PtTa<sub>2</sub>S<sub>6</sub> (0001) surface (No. 164) by ML-RPBE => N adsorption energy (RPBE) 2.08 eV
GaCdMg<sub>2</sub> (No. 140), (Mg_Cd + Cd_Mg) defect complex, charge: 0 by ML-r2SCAN => close anti-site pair energy 0.37 eV
CuBiOS (No. 129), Ga substituting for Cu (Ga<sub>Cu</sub>) by an ML model of the study of a defect (r2SCAN, against HSE06's band edges) (remark: further charges may be stable) => ΔH<sub>f</sub> of the defect at E<sub>F</sub> = E<sub>VBM</sub> + E<sub>g</sub>/2 in its most favorable growth limit 2.30 eV
melt-quenched amorphous (SnO<sub>2</sub>)<sub>0.78</sub>(ZrO<sub>2</sub>)<sub>0.22</sub> by ML-r2SCAN with HSE06's shift (remark: a learned potential made the glass; this method failed a lab check) => predicted optical gap E<sub>opt</sub> from Tauc extrapolation 2.94 eV
junction between Ga<sub>0.875</sub>In<sub>0.125</sub>N and Ga<sub>0.3125</sub>Al<sub>0.6875</sub>N, pseudomorphic on Al<sub>0.8125</sub>Ga<sub>0.1875</sub>N(0001) by ML-HSE06 + spin-orbit coupling (remark: this method failed a lab check) => conduction band discontinuity ΔE<sub>c</sub> (positive if higher in Al<sub>0.6875</sub>Ga<sub>0.3125</sub>N) 1.27 eV
TaSnO<sub>4</sub> (No. 13) by ML-r2SCAN0 => clamped-ion dielectric permittivity ε(∞) 4.54
HfZn<sub>4</sub>Y<sub>2</sub>O<sub>4</sub>Se<sub>5</sub> (No. 115), neutral O monovacancy (V<sub>O</sub>), at the O-rich extreme by ML-r2SCAN => defect formation energy 6.72 eV
PuCeBa<sub>2</sub>O<sub>6</sub> (No. 14), Ba interstitial (Ba<sub>i</sub>) by ML-DD-RSH-CAM (remark: further charges may be stable) => (+1/0) defect level above the top of the valence band 3.61 eV